# Estimates from a network trained on simulations for real and hypothetical materials (not first-principles results)

formula	space group	case	method	remark	result
ScZr2AuNi	Pm	-	ML-r2SCAN	-	plasma frequency ω_p 2.4 eV
LuRh3Cu2	R3m	-	ML-r2SCAN	-	formation enthalpy -0.4 eV per atom
Gd2S3	Cc	-	ML-r2SCAN+rVV10	-	m_h* 1.0 mₑ
YBiMgSe4	P2/m, No. 10	-	ML-r2SCAN+rVV10	-	formation enthalpy -1.3 eV per atom
La7As5P	Cmcm, No. 63	-	ML-r2SCAN+rVV10	-	incompressibility 66 GPa
Cs6Cd6Te11	Pbam	-	an ML model of an optimally tuned hybrid with spin-orbit coupling	-	predicted band gap E_g 2.0 eV
ZnAl2SiN4	I-42m	Al and Si on each other's sites, charge: 0	ML-r2SCAN	-	ΔE for site exchange of a nearby atom pair 0.8 eV
Bi4B3ClO10	P-1	-	ML-r2SCAN	-	predicted band gap E_g 3.6 eV
Hf4Co2In5	P2/m	-	ML-r2SCAN	-	incompressibility 103 GPa
LaSeBr	P-1, No. 2	(2-10) surface, from the bulk band edges	ML-HSE06	-	IP 6.4 eV
Ca2PdPt2	Immm	neutral Ca vacancy, Ca-rich	ML-r2SCAN	-	ΔE_f 3.1 eV
CaHfO3/Ba0.5Sr0.5Zr0.25Ti0.75O3 heterojunction on LaScO3(001)	-	-	an ML model of a dielectric-dependent hybrid + SOC	this method failed a lab check	band offset CBM(Ba0.5Sr0.5Zr0.25Ti0.75O3) − CBM(CaHfO3) -2.6 eV